Estimates, from a fitted model

Columns: ML-estimated shear modulus μ [gigapascals]; ML-estimated formation enthalpy [eV per atom]
SbF5 is 14 -2.3
In4Sn3Se is 17 -0.18
CsBaF₃ is 16 -3.6
Pr₂S₄Sn is 33 -1.8
RbP₄S₃ is 9 -0.51
Co₂TeO₄ (Pnma) is 45 -1.3
Si₀.₇₁Sn₀.₂₉ is 46 0.05
SrSb is 20 -1.1
CsF₅ is 4.4 -1.1
Ta₂S₅ is 29 -1.0
K₃Zn₃C₂F₁₁ is 19 -2.5
SrNiGe₂ is 39 -0.55
VSi is 110 -0.52
Ta2.23Mo1.77 is 80 -0.17
Fe₂.₉₂₅Sr₀.₀₈₁Mg₀.₀₂₇₆Zn₀.₀₄₁₄Al₁.₉Si₃O₁₂ (Ia-3d) is 90 -2.8
LuFe₃(BO₃)₄ is 66 -2.5